Estimates for ideal, clean interfaces

hcp erbium(10-10)/tetragonal zirconium silicon sulfide (001) interface; ML-estimated r2SCAN+rVV10; work of separation W_sep 2.12 J/m^2
tetragonal molybdenum dioxide (101)/hexagonal niobium gallium carbide (0001) interface; ML-estimated r2SCAN+rVV10; work of separation W_sep 4.08 J/m^2
face-centered cubic platinum(111)/rhombohedral Sb2TeSe2(0001) interface; ML-estimated r2SCAN+rVV10 (remark: this method failed a lab check: work of separation); work of separation W_sep 1.34 J/m^2
tetragonal tantalum dioxide (101)/hexagonal magnesium telluride (10-10) interface; ML-estimated r2SCAN+rVV10 (remark: this method failed a lab check: work of separation); work of separation W_sep 0.64 J/m^2
cubic lanthanum oxide (110)/cubic lead sulfide (110) interface; ML-estimated r2SCAN+rVV10; work of separation W_sep 0.94 J/m^2
Pnma PtSi(011) on P6/mmm LaZn5(10-10); ML-estimated r2SCAN+rVV10; work of separation W_sep 2.85 J/m^2
Im-3m Cs(110) on I-42d CuInS2(101); ML-estimated r2SCAN+rVV10 (remark: this method failed a lab check: work of separation); work of separation W_sep 1.11 J/m^2
hexagonal tantalum disulfide (0001)/trigonal gallium phosphate (10-10) interface; ML-estimated r2SCAN+rVV10 (remark: this method failed a lab check: work of separation); work of separation W_sep 0.14 J/m^2
P-421c Pd4Se(001) on Im-3m W(111); ML-estimated r2SCAN+rVV10; work of separation W_sep 5.09 J/m^2
Pm-3m TmMg(110) on Pm-3n Nb3Sn(110); ML-estimated r2SCAN+rVV10; work of separation W_sep 3.11 J/m^2
tetragonal Rb2CaH4(001)/orthorhombic Rb2PtS2(011) interface; ML-estimated r2SCAN+rVV10; work of separation W_sep 0.26 J/m^2
monoclinic indium niobate (110)/orthorhombic cadmium diphosphide (110) interface; ML-estimated r2SCAN+rVV10; work of separation W_sep 0.95 J/m^2
P-3m1 Ti2O(0001) on Pm-3n W(110); ML-estimated r2SCAN+rVV10; work of separation W_sep 5.39 J/m^2
orthorhombic nickel germanide (001)/trigonal praseodymium oxyselenide (0001) interface; ML-estimated r2SCAN+rVV10 (remark: this method failed a lab check: work of separation); work of separation W_sep 1.07 J/m^2
cubic PdCu3(111)/tetragonal Hf3Te2(001) interface; ML-estimated r2SCAN+rVV10; work of separation W_sep 1.04 J/m^2
rhombohedral bismuth(01-12)/skutterudite iridium triantimonide (110) interface; ML-estimated r2SCAN+rVV10 (remark: this method failed a lab check: work of separation); work of separation W_sep 1.12 J/m^2
P-AuBr(001)/cubic rubidium chloride (100) interface; ML-estimated r2SCAN+rVV10; work of separation W_sep 0.16 J/m^2
cubic ScPd3(111)/orthorhombic strontium zinc oxide (001) interface; ML-estimated r2SCAN+rVV10 (remark: this method failed a lab check: work of separation); work of separation W_sep 1.87 J/m^2
tetragonal copper zinc germanium selenide (001)/tetragonal SrTiN2(001) interface; ML-estimated r2SCAN+rVV10; work of separation W_sep 1.11 J/m^2
sodium oxide (111) covered by titanium nitride (001); ML-estimated r2SCAN+rVV10 (remark: this method failed a lab check: a work of adhesion's change between two substrates); work of separation W_sep 0.42 J/m^2
Pm-3m FeNi3(100) on Pnnm FeP2(101); ML-estimated r2SCAN+rVV10 (remark: this method failed a lab check: work of separation); work of separation W_sep 4.06 J/m^2
cubic LaMg2(111)/face-centered cubic palladium(111) interface; ML-estimated r2SCAN+rVV10; work of separation W_sep 4.06 J/m^2
P4/mmm TiAlN2(001) [rock salt (100)] on Fm-3m NaCl(100); ML-estimated r2SCAN+rVV10 (remark: this method failed a lab check: work of separation); work of separation W_sep 0.5 J/m^2
face-centered cubic silver(110)/orthorhombic perovskite neodymium scandate (001) interface; ML-estimated r2SCAN+rVV10 (remark: this method failed a lab check: work of separation); work of separation W_sep 1.11 J/m^2
bismuth oxide (−101) covered by beryllium(0001); ML-estimated r2SCAN+rVV10 (remark: this method failed a lab check: a work of adhesion's change between two substrates); work of separation W_sep 1.53 J/m^2
cubic Co2MnSi(111)/orthorhombic Zr3AlN(001) interface; ML-estimated r2SCAN+rVV10; work of separation W_sep 4.02 J/m^2
hexagonal tungsten carbide (10-10)/tetragonal Ti5Se4(100) interface; ML-estimated r2SCAN+rVV10; work of separation W_sep 1.31 J/m^2
α-W(110)/orthorhombic gadolinium aluminate (100) interface; ML-estimated r2SCAN+rVV10 (remark: this method failed a lab check: work of separation); work of separation W_sep 2.17 J/m^2
ditantalum silicide (112) covered by titanium aluminide (101); ML-estimated r2SCAN+rVV10 (remark: this method has passed no lab check, and failed one on pairs that react); work of separation W_sep 3.69 J/m^2
I4/mcm Cr5B3(101) on P-4m2 Si3Ge(110) [diamond structure (100)]; ML-estimated r2SCAN+rVV10 (remark: this method failed a lab check: work of separation); work of separation W_sep 3.92 J/m^2
cubic lanthanum monotelluride (100)/tetragonal niobium phosphide (001) interface; ML-estimated r2SCAN+rVV10; work of separation W_sep 2.29 J/m^2
hexagonal cadmium sulfide (0001)A/rhombohedral RbErS2(0001) interface; ML-estimated r2SCAN+rVV10; work of separation W_sep 0.28 J/m^2